Surrogate-model predictions

- 2H-WSe2, vacant W site immediately neighbouring the Ga_W substitutional defect: estimated HSE06 pair binding energy at total charge 0 1.14 eV
- hexagonal BN, complex of C replacing a N atom and Mg in place of one B atom: ML-HSE06 binding energy (positive if they attract) (C_N(0) + Mg_B(+1) → C_N–Mg_B(+1)) 1.3 eV
- alpha-Al2O3, substitutional Fe on the Al sublattice paired with Re substituting for Al: ML-HSE06 fixed-charge binding energy (q = +4) -0.63 eV
- diamond, Sn on C's site next to interstitial Cu: ML-HSE06 binding energy of the complex formed via Sn_C(0) + Cu_i(0) → Sn_C–Cu_i(0) 0.05 eV
- zinc-blende ZnS [F-43m], Mo on Zn's site next to interstitial Li: estimated HSE06 pair binding energy at total charge -1 0.89 eV
- bixbyite In2O3, nearest-neighbor pair of a Hf atom occupying an In site and an As atom occupying an In site: ML-HSE06 complex binding energy, As_In(0) + Hf_In(+1) → As_In–Hf_In(+1) 0.25 eV
- monoclinic HfO2 [P21/c], N occupying one O site with the N interstitial as its nearest neighbour: ML-predicted HSE06 charge-conserving binding energy for N_O(+4) + N_i(+2) → N_O–N_i(+6) -0.49 eV
- 4H-SiC, B on Si's site next to interstitial Mn: ML-estimated HSE06 binding energy for E_F pinned at the conduction band's bottom 0.95 eV